Surrogate-model predictions

Compound, Space group, Case, Method, Remark, Result
GaAs (gallium(III) arsenide), -, Co–Cr defect pair (Co_i–Cr_i), surrogate HSE, shallow levels aren't counted, transition level above valence band (+2/+1) 0.56 eV
CdTe (cadmium telluride), -, Ag–Cu defect pair (AgCd–CuCd), ML-predicted HSE, -, binding energy (positive if they attract) (Fermi level at the valence band's top) 0.16 eV
wurtzite ZnO, P63mc, Mn on Zn's site next to Si on O's site, ML-predicted HSE, -, binding energy (positive if they attract) (between neutral defects) 0.54 eV
zircon-type hafnium orthosilicate, -, Al–P defect pair (AlSi–PHf), ML-HSE, -, binding energy (positive if they attract) (Al_Si(-1) + P_Hf(+1) → Al_Si–P_Hf(0)) 0.87 eV
ZnSe (zinc(II) selenide), -, "Co interstitial migration, charge state 0", ML-r²SCAN, -, migration barrier 0.39 eV
alpha-quartz silicon dioxide, -, Ga–Nb defect pair (GaSi–NbSi), ML-predicted HSE, shallow levels aren't counted, transition level above valence band (+1/0) 0.59 eV
4H-silicon carbide, -, Lu–Ni defect pair (Lu_Si–Ni_i), ML-estimated HSE, -, binding energy (positive if they attract) (Lu_Si(-1) + Ni_i(0) → Lu_Si–Ni_i(-1)) 0.52 eV
Ge (germanium), -, Te–Cu defect pair (Te_Ge–Cu_i), estimated HSE, -, binding energy (positive if they attract) (Fermi level at the conduction band's bottom) 0.01 eV
sinoite (disilicon dinitride oxide), -, Al–Sc defect pair (AlSi–ScSi), ML-HSE, -, binding energy (positive if they attract) (Al_Si(0) + Sc_Si(+1) → Al_Si–Sc_Si(+1)) 0.62 eV
GaN (gallium(III) nitride), -, Sn–N defect pair (Sn_Ga–N_i), surrogate HSE, shallow levels aren't counted, transition level above valence band (+2/+1) 1.15 eV
ordered zinc-blende GaInAs2, -, "Ru interstitial migration, charge state +2", ML-predicted r²SCAN, -, migration barrier 0.88 eV
sapphire (aluminum oxide), -, Ca–In defect pair (CaAl–InAl), surrogate HSE, shallow levels aren't counted, transition level above valence band (+1/0) 0.64 eV
Si (silicon), -, B–Ga defect pair (BSi–GaSi), ML-estimated HSE, shallow levels aren't counted, transition level above valence band (-1/-2) 0.44 eV
orthorhombic yttrium trifluoride, -, "Pd interstitial migration, charge state +3", estimated HSE, -, migration barrier 2 eV
monoclinic hafnia, P2_1/c, Cu–O defect pair (Cu_i–O_i), surrogate HSE, shallow levels aren't counted, transition level above valence band (-1/-3) 5.25 eV
rutile stannic oxide, -, Cr–Cr defect pair (Cr_i–Cr_i), ML-estimated HSE, shallow levels aren't counted, transition level above valence band (+1/0) 2.67 eV
h-boron nitride, P6_3/mmc, In–O defect pair (InB–ON), ML-predicted HSE, -, binding energy (positive if they attract) (between neutral defects) 3.07 eV
LiTaO3, R3c, "Ge migration by the interstitial mechanism, rhombohedral, charge +4", ML-estimated r²SCAN, -, migration barrier 2.51 eV
cuprite copper(I) oxide, -, "Ga interstitial migration, charge state +3", surrogate HSE, -, migration barrier 0.6 eV
HfZrO4, Pc, "Ta on Zr's site next to a vacancy of O, an ordered alloy", ML-estimated HSE, shallow levels aren't counted, transition level above valence band (-1/-2) 5.03 eV
wurtzite AlN, P63mc, Be on Al's site next to interstitial C, ML-HSE, -, binding energy (positive if they attract) (Be_Al(-1) + C_i(+2) → Be_Al–C_i(+1)) 3.03 eV
bulk 2H-molybdenum disulphide, -, "In interstitial migration, charge state +3", surrogate r²SCAN, -, migration barrier 1.3 eV
InP (indium(III) phosphide), -, Si–Cl defect pair (Si_In–Cl_i), ML-HSE, -, binding energy (positive if they attract) (Si_In(+1) + Cl_i(-1) → Si_In–Cl_i(0)) 0.63 eV
tetragonal STO, I4/mcm, Ga–Cr defect pair (Ga_Sr–Cr_i), ML-estimated HSE, -, binding energy (positive if they attract) (Ga_Sr(+1) + Cr_i(+3) + h⁺ → Ga_Sr–Cr_i(+5)) 0.58 eV
alpha-stannous oxide, -, Ba–C defect pair (BaSn–CO), ML-HSE, shallow levels aren't counted, transition level above valence band (+1/0) 0.37 eV
MgO (magnesia), -, F–Ni defect pair (FO–NiMg), ML-HSE, shallow levels aren't counted, transition level below conduction band (+2/+1) 5.8 eV
InGaZnO4 (IGZO), P2/m, "Si–vacancy defect pair (SiGa–VZn), compositionally ordered alloy", estimated HSE, -, binding energy (positive if they attract) (Fermi level at the conduction band's bottom) 0.9 eV
tungstenite (tungsten disulphide), P6_3/mmc, F–Na defect pair (FS–NaW), surrogate HSE, -, binding energy (positive if they attract) (F_S(+1) + Na_W(-1) → F_S–Na_W(0)) 2.24 eV
cubic calcium fluoride, -, Hf–W defect pair (HfCa–WCa), surrogate HSE, -, binding energy (positive if they attract) (between neutral defects) 1.39 eV
ZnTe (zinc telluride), -, Al–F defect pair (Al_Zn–F_i), ML-HSE, -, binding energy (positive if they attract) (between neutral defects) 2.65 eV
monoclinic zirconium dioxide, P2_1/c, P–Na defect pair (P_O–Na_i), ML-predicted HSE, -, binding energy (positive if they attract) (Fermi level at the host's own trapped hole's level) -0.73 eV
GaP (gallium(III) phosphide), -, Ag–Zn defect pair (AgGa–ZnGa), estimated HSE, shallow levels aren't counted, transition level above valence band (0/-1) 0.12 eV